Neural-network predictions for known or invented materials (not simulated directly).

Task: estimate the ML-r2SCAN meta-GGA result for a (1 0 0) slab of stannite-type copper magnesium tin sulfide (from the bulk band edges).
Answer: ionization potential 5.56 eV